Estimates for ideal, clean interfaces

| Crystal | Functional | Remark | Result |
|---|---|---|---|
| Im-3m W(110) on Fm-3m Rh(111) | ML-predicted r2SCAN+rVV10 | - | interface separation energy 5.93 J/m2 |
| ditantalum silicide (112) (CuAl2 structure) with a thallium(0001) overlayer | ML-predicted r2SCAN+rVV10 | this method has passed no lab check, and failed one on pairs that react | work of interfacial separation per unit area 1.76 J/m2 |
| tin(110) (I4$_1$/amd)/SrHg(111) (Pm$\bar{3}$m) interface | ML-predicted r2SCAN+rVV10 | - | interface separation energy 1.65 J/m2 |
| FeNi$_3$(111) (Pm$\bar{3}$m)/yttrium hexaboride (111) (Pm$\bar{3}$m) interface | ML-predicted r2SCAN+rVV10 | - | interface separation energy 3.12 J/m2 |
| tantalum(110) (Im$\bar{3}$m)/CaAgAs(10$\bar{1}$0) (P$\bar{6}$2m) interface | ML-predicted r2SCAN+rVV10 | this method failed a lab check: work of separation | interface separation energy 2.96 J/m2 |
| SnO2-ended barium stannate (001) (cubic perovskite structure) with a rhenium(0001) overlayer | ML-predicted r2SCAN+rVV10 | this method failed a lab check: a work of adhesion's change between two substrates | work of interfacial separation per unit area 2.29 J/m2 |
| hafnium silicate (101) (I4$_1$/amd)/platinum dioxide (100) (Pnnm) interface | ML-predicted r2SCAN+rVV10 | - | interface separation energy 1.72 J/m2 |
| P63/mmc V2AlC(0001) on Fm-3m PbS(110) | ML-predicted r2SCAN+rVV10 | this method failed a lab check: work of separation | interface separation energy 2.77 J/m2 |